# Approximate values from a learned model for materials that may not exist

Q: What does ML-r2SCAN+rVV10 give for the (010) surface plane of C₁₆H₁₅ in P-1, No. 2?
A: The surface formation energy is 0.09 J/m².

Task: estimate the ML-r²SCAN result for the (111) surface plane of BaPtZnIn₂ in P4/nmm, No. 129.
Answer: surface formation energy 0.76 J/m²

Q: What does ML-r²SCAN give for the (101) surface plane of NFeC in P4₂/mmc, No. 131?
A: The surface formation energy is 0.68 J/m².

Q: What does ML-r2SCAN+rVV10 give for the (101) surface plane of HfGe₂ in Fddd, No. 70?
A: The surface formation energy is 1.63 J/m².